Estimated by a model fitted to DFT

At the ML-r2SCAN+rVV10 level, P-31c Ti3O(10-11) on P63/mmc AlTi4N3(0001) shows an interface separation energy of 3.84 J/m². According to ML-r2SCAN+rVV10, AlGaN$_2$(010) [wurtzite (10-10)] with a Th(100) overlayer (remark: this method failed a lab check: work of separation) has an interface separation energy of 2.43 J/m². According to ML-r2SCAN+rVV10, SmSF(001) with a Sc$_3$InN(100) overlayer (remark: this method failed a lab check: work of separation) has an interface separation energy of 1.91 J/m². At the ML-r2SCAN+rVV10 level, Pm-3m Ti3InN(100) on I-43d Y2C3(100) shows an interface separation energy of 3.21 J/m². According to ML-r2SCAN+rVV10, CoF$_2$(101) with a BaPdS$_2$(110) overlayer has an interface separation energy of 0.62 J/m². According to ML-r2SCAN+rVV10, Fm-3m LaSe(100) on Pnma YCuS2(100) (remark: this method failed a lab check: work of separation) has an interface separation energy of 0.78 J/m². According to ML-r2SCAN+rVV10, NiSi(001) with a MgCu$_2$(110) overlayer has an interface separation energy of 3.25 J/m². At the ML-r2SCAN+rVV10 level, Cu$_3$Al(001) with a SrMg(100) overlayer shows an interface separation energy of 2.31 J/m².